formula	space group	system	method	remark	result
Tl(0001) on BaO-ended BaTiO3(001) (cubic perovskite structure)	-	-	ML-r2SCAN+rVV10 with HSE06 band edges	-	electron barrier 1.47 eV
Y$_4$Pd$_3$	R$\bar{3}$m	-	ML-r2SCAN+rVV10	-	predicted band gap 0.00 eV
Sc$_2$GaZr$_3$	Cmcm	-	ML-r2SCAN	-	formation energy -0.22 eV per atom
quicklime (CaO)	Fm$\bar{3}$m	migration of the O vacancy, ion charge: -2, path: the easiest	ML-HSE06 on a learned potential's paths	-	migration barrier 1.95 eV
Mg8Cd4Zn4TeS15	Cm	-	ML-r2SCANh	-	formation energy -1.26 eV per atom
HfZr$_6$Ti$_2$	P6/mmm	-	ML-r2SCAN	-	bulk modulus 98 GPa
Pnma Sr2Ge(100) on Imma SiB3(100), fit 3	-	-	ML-r2SCAN+rVV10	this method failed a lab check	work of separation 2.21 J/m²
Ti$_3$NiRh$_2$Ga$_3$	P$\bar{6}$2m	-	ML-r2SCAN	-	shear modulus 83 GPa
Na4Cd3HgAs4Se12	R3m	(0001) surface	ML-r2SCAN+rVV10	-	surface energy 0.35 J/m²
Li$_{14}$MnAlBi$_7$	Cm	-	ML-r2SCAN	-	formation energy -0.53 eV per atom
Cr$_4$GaC$_3$	P1	-	ML-r2SCAN	-	resistivity at 300 K 99 μΩ cm
IrBiSe	P2$_1$3	S substituting for Se	ML-HSE06	further charges may be stable	transition level above valence band (+1/0) 0.01 eV
Fd-3m ZnRh2O4(100) on P63/m Si3N4(11-20)	-	-	ML-r2SCAN+rVV10 with HSE06 band edges	-	valence offset (film less substrate) 0.50 eV
Ba$_3$CaZr$_2$Te$_2$O$_{12}$	P3m1	-	ML-r2SCAN	-	bulk modulus 120 GPa
junction between β-Ga$_2$O$_3$ and β-AlGaO$_3$, (010) orientation, at the in-plane lattice constant of β-AlIn$_{0.5}$Ga$_{0.5}$O$_3$	-	-	an ML model of a dielectric-dependent hybrid with spin–orbit coupling	this method failed a lab check	hole barrier from the first layer into the second 0.02 eV
AgCuRhF$_6$	P$\bar{3}$1c	-	ML-r2SCAN	-	electronic permittivity 3.88